Estimates from a network trained on simulations:

compound, space group, system, method, remark, result
orthorhombic Cu2CdGeS4(110) on top of monoclinic TaON(11-1), -, -, ML-r2SCAN+rVV10 with HSE06 band edges, -, valence offset (film less substrate) 1.62 eV
TiBi2O5, C2/c, "(100)-oriented surface, from the bulk band edges", ML-r2SCAN+U, -, ionization potential 6.23 eV
amorphous B18.9Si11.8P5O64.3, -, -, ML-r2SCAN+rVV10, a learned potential made the glass, density 2.09 g/cm³
Sc2TiP2, R-3m, -, "ML-r2SCAN, quasi-harmonic to first order", -, mean linear thermal expansion at 300 K by r2SCAN 9.0 10⁻⁶/K